Estimates, from a fitted model

Columns: ML-estimated lattice parameter a [nm]; ML-estimated enthalpy of formation [eV/atom]
AuCu₄Y (F-43m), 0.69 -0.31
Nd4.04CoMg0.96 (F-43m), 1.42 -0.14
Ni₄Ga₅P₄ (I4/m), 0.74 -0.52
La₀.₆₂Ce₀.₃₈Al₃ (Pm-3m), 0.572 -0.46
Ba(AsO2)2 (P42/mbc), 0.93 -2.04
BaMnP (P63/mmc), 0.421 -0.90
Ba₂NiHN₃ (P4/mbm), 0.64 -0.60
NiNa₆S₄ (P6₃mc), 0.81 -1.11